monoclinic PtNbO<sub>4</sub> (C2/m) was studied in ML-DFT-HSE06, where its ion-clamped dielectric constant equals 6.21.